Pd12Mg3Y (P4/mmm, #123) was studied in ML-r2SCAN, where its bulk modulus equals 142 GPa.

Within ML-r2SCAN, InPSe3S (P1) is found to have a bulk modulus of 20.5 GPa.

RhSr2CaN5 (Immm, #71) was studied in ML-r2SCAN, where its bulk modulus equals 92 GPa.

VAg3Se4 (P-43m, #215) was studied in ML-r2SCAN, where its bulk modulus equals 19.1 GPa.

Within ML-r2SCAN, SrPdZnGe2 (I-4m2) is found to have a bulk modulus of 80 GPa.

Within ML-r2SCAN, Y2B5Mo3PdRu4 (Fmmm) is found to have a bulk modulus of 224 GPa.

Within ML-PBEsol, Sc5Si3N (P6_3/mcm, #193) is found to have a bulk modulus of 107 GPa.

MgCs2TeBr6 (Fm-3m, #225) was studied in ML-r2SCAN+rVV10, where its bulk modulus equals 25.1 GPa.